Estimates, from a fitted model

For each compound: ML-estimated H_V [gigapascals]; ML-estimated volume per atom [Å³]
Sr₄Tl₆Au₁₂Se₁₃ (Im3̄): 1.19 26
Dy₅Zn₅Ru₁₂Os₄Si₆: 7.9 16.0
TbSmCuTe₃: 2.10 28
Li₈Er₇Co₁₀: 2.26 18.0
Mn₂HgTe: 1.58 22
HfF₂ (Fd3̄m): 8.1 13.0
Fe2.98Co0.02N1.08: 8.3 10.3
Ga₂.₄Ge₀.₆Fe: 6.4 15.5
Ce₀.₁La₀.₉MnSi₂: 6.8 18.8
Mo₀.₂₁Nb₀.₇₉Te₂: 2.49 26
Ca4Co3C5: 6.1 15.5
Na₃AlBr₆: 0.71 29
ordered Na₀.₅Cs₂.₅YHgF₈: 1.80 19.0
Ta₂AlP₂: 7.2 15.7
Si₀.₉N₀.₁: 9.7 17.7
Pt0.78Ru0.22 (Fm-3m): 1.18 14.7
Ce₀.₂₅Fe₀.₇₅Te₁.₉₅: 2.32 25
Rh₀.₃₉Ru₀.₆₁: 2.82 13.6
Nb₃Sn₀.₄₅Ga₀.₅₅: 7.6 17.8
CrRu2As (Fm-3m): 8.3 13.6
Se₅Si₃: 1.10 27
V₀.₆₂Ti₀.₃₈: 3.72 15.3
Eu₂HfAu₅: 2.31 21
LaTa₃AlGe₄: 7.7 18.4